crystal	functional	remark	electron Schottky barrier [eV]
1L-ZrNCl contacted by indium (001)	ML-r2SCAN+rVV10 with HSE06 band edges	this method failed a lab check	0.18
1L-GeS contacted by niobium diselenide	ML-r2SCAN+rVV10 with HSE06 band edges	this method failed a lab check	2.14
1L-PbI2 contacted by titanium disulfide	ML-r2SCAN+rVV10 with HSE06 band edges	this method failed a lab check	1.69
1L-arsenene contacted by AuIn2 (111)	ML-r2SCAN+rVV10 with HSE06 band edges	this method failed a lab check	0.66
1L-WSSe (S side down) contacted by zinc (0001)	ML-r2SCAN+rVV10 with HSE06 band edges	this method failed a lab check	0.37
1L-phosphorene contacted by osmium (0001)	ML-r2SCAN+rVV10 with HSE06 band edges	this method failed a lab check	0.45
1L-HfS2 contacted by tantalum carbide (100)	ML-r2SCAN+rVV10 with HSE06 band edges	this method failed a lab check	0.25
1L-antimonene contacted by palladium (110)	ML-r2SCAN+rVV10 with HSE06 band edges	this method failed a lab check	1.03